Estimates for ideal, clean interfaces

1. cubic CuAu3 (100) covered by tetragonal W2B (211): ML-r2SCAN+rVV10 work of separation 3.72 J m⁻²
2. cubic PrMg (100) covered by W (111) [Im-3m]: ML-r2SCAN+rVV10 work of separation 3.41 J m⁻²
3. tetragonal SnO2 (100) covered by cubic RuAl (111): ML-r2SCAN+rVV10 (remark: this method failed a lab check: work of separation) work of separation 2.23 J m⁻²
4. P-3m1 Hf2N2S(01-11) on P4/nmm SnO(001): ML-r2SCAN+rVV10 work of separation 0.27 J m⁻²
5. hexagonal Ru (10-11) covered by tetragonal Ir3Si (001): ML-r2SCAN+rVV10 work of separation 5.81 J m⁻²
6. cubic YN (100) covered by cubic Y2C3 (110): ML-r2SCAN+rVV10 (remark: this method failed a lab check: work of separation) work of separation 1.67 J m⁻²
7. P4/mmm TiAl(101) on Pm-3m YPt3(111): ML-r2SCAN+rVV10 work of separation 4.34 J m⁻²
8. tetragonal Zr3Te (110) covered by orthorhombic CoGe2 (111): ML-r2SCAN+rVV10 work of separation 4.16 J m⁻²
9. rhombohedral Ba3V2O8 (0001) covered by orthorhombic BiNbO4 (010): ML-r2SCAN+rVV10 work of separation 0.78 J m⁻²
10. C2/m Nb6C5(11-1) on Fm-3m ErSb(100): ML-r2SCAN+rVV10 work of separation 2.02 J m⁻²
11. rhombohedral Bi (0001) covered by cubic Au (110): ML-r2SCAN+rVV10 work of separation 1.22 J m⁻²
12. Ca(001) on N-ended MoN(11−20) (δ-MoN structure): ML-r2SCAN+rVV10 (remark: this method has passed no lab check, and failed one on pairs that react) work of separation 2.42 J m⁻²
13. tetragonal MgGeP2 (001) covered by tetragonal YSi2 (001): ML-r2SCAN+rVV10 (remark: this method failed a lab check: work of separation) work of separation 1.94 J m⁻²
14. rhombohedral CuAlO2 (01-12) covered by tetragonal AlInAs2 (100) [zincblende (110)]: ML-r2SCAN+rVV10 work of separation 1.06 J m⁻²
15. cubic YNi2 (100) covered by cubic LaS (100): ML-r2SCAN+rVV10 work of separation 1.68 J m⁻²
16. orthorhombic PdGe (111) covered by orthorhombic Ti2Se (100): ML-r2SCAN+rVV10 work of separation 2.77 J m⁻²
17. W (110) [Im-3m] covered by hexagonal Lu (10-11): ML-r2SCAN+rVV10 work of separation 4.02 J m⁻²
18. monoclinic As2Se3 (010) covered by tetragonal Sn (100): ML-r2SCAN+rVV10 (remark: this method failed a lab check: work of separation) work of separation 0.41 J m⁻²
19. R-3m PtTe(0001) on Fm-3m Pt(110): ML-r2SCAN+rVV10 work of separation 2.22 J m⁻²
20. W (100) [Pm-3n] covered by cubic ZrB12 (110): ML-r2SCAN+rVV10 work of separation 5.22 J m⁻²
21. trigonal Tm2O2S (0001) covered by cubic K (111): ML-r2SCAN+rVV10 (remark: this method failed a lab check: work of separation) work of separation 0.82 J m⁻²
22. cubic PbTiO3 (100) covered by cubic Cu3NbSe4 (110): ML-r2SCAN+rVV10 work of separation 0.62 J m⁻²
23. hexagonal BeO (0001)B covered by trigonal Ti3O (0001): ML-r2SCAN+rVV10 (remark: this method failed a lab check: work of separation) work of separation 3.3 J m⁻²
24. hexagonal Nb3Te4 (10-10) covered by cubic LuRh2 (110): ML-r2SCAN+rVV10 work of separation 2.42 J m⁻²